Estimated by a model fitted to DFT

At the estimated r2SCAN+rVV10 level, cubic Fe(111) covered by cubic Nb3Pt(111) shows a work of separation of 5.51 J/m2.
At the estimated r2SCAN+rVV10 level, B2 ErMg(111) covered by cubic TmMg(100) shows a work of separation of 2.27 J/m2.
At the estimated r2SCAN+rVV10 level, Pm-3m YPt3(100) on P4/mmm FePt(001) shows a work of separation of 4.73 J/m2.
At the estimated r2SCAN+rVV10 level, hexagonal TaB2(10-11) covered by tetragonal SrGa4(101) shows a work of separation of 2.15 J/m2.
At the estimated r2SCAN+rVV10 level, Ca(111) deposited on MgO(001) (rock salt type) (remark: this method failed a lab check: a work of adhesion's change between two substrates) shows a work of separation of 0.33 J/m2.
According to estimated r2SCAN+rVV10, cubic LuMg(111) covered by trigonal HfTe2(0001) has a work of separation of 1.4 J/m2.
At the estimated r2SCAN+rVV10 level, Ce(111) deposited on Y2SiO5(001) (X2 oxyorthosilicate type) (remark: this method failed a lab check: a work of adhesion's change between two substrates) shows a work of separation of 1.55 J/m2.
According to estimated r2SCAN+rVV10, tetragonal AgTaF6(001) covered by SiC(110) (F-43m) has a work of separation of 1.36 J/m2.
According to estimated r2SCAN+rVV10, P63/mmc NiSb(0001) on Fm-3m LaH2(111) has a work of separation of 2.99 J/m2.
At the estimated r2SCAN+rVV10 level, Pnma Ru2Si(010) on Fd-3m YPt2(100) shows a work of separation of 3.43 J/m2.
According to estimated r2SCAN+rVV10, tetragonal SnO2(100) covered by orthorhombic YGe(001) (remark: this method failed a lab check: work of separation) has a work of separation of 2.02 J/m2.
According to estimated r2SCAN+rVV10, rhombohedral B6P(10-11) covered by marcasite-type CuSe2(010) (remark: this method failed a lab check: work of separation) has a work of separation of 2.59 J/m2.
According to estimated r2SCAN+rVV10, face-centered cubic Ni(111) covered by B2 HoRh(111) has a work of separation of 3.45 J/m2.
According to estimated r2SCAN+rVV10, chalcopyrite CuAlTe2(103) covered by bcc Mo(110) (remark: this method failed a lab check: work of separation) has a work of separation of 2.39 J/m2.
According to estimated r2SCAN+rVV10, NaCl-type ErAs(100) covered by α-W(111) has a work of separation of 2.53 J/m2.
According to estimated r2SCAN+rVV10, cubic InAs(100) covered by hexagonal PtSn(10-11) (remark: this method failed a lab check: work of separation) has a work of separation of 1.61 J/m2.
According to estimated r2SCAN+rVV10, I41md NbP(101) on Pm-3m SmRh(110) has a work of separation of 3.11 J/m2.
At the estimated r2SCAN+rVV10 level, cubic ScPdSb(100) covered by orthorhombic In4Te3(010) shows a work of separation of 0.74 J/m2.
According to estimated r2SCAN+rVV10, bcc Nb(110) covered by cubic PtAl(100) has a work of separation of 3.77 J/m2.
According to estimated r2SCAN+rVV10, α-Al(100) covered by fluorite-type PrH2(111) has a work of separation of 1.37 J/m2.
At the estimated r2SCAN+rVV10 level, zinc-blende BeTe(111)B covered by trigonal HfTe2(0001) (remark: this method failed a lab check: work of separation) shows a work of separation of 0.28 J/m2.
At the estimated r2SCAN+rVV10 level, Pmc21 ScAlN2(110) [wurtzite (10-10)] on Imma Ca3GeO(121) shows a work of separation of 1.52 J/m2.
According to estimated r2SCAN+rVV10, Be(0001) deposited on HfO2(001) (tetragonal zirconia structure) (remark: this method failed a lab check: a work of adhesion's change between two substrates) has a work of separation of 0.86 J/m2.
At the estimated r2SCAN+rVV10 level, Pb(001) on TiAl-ended Ti3AlC(001) (antiperovskite structure) (remark: this method has passed no lab check, and failed one on pairs that react) shows a work of separation of 1.6 J/m2.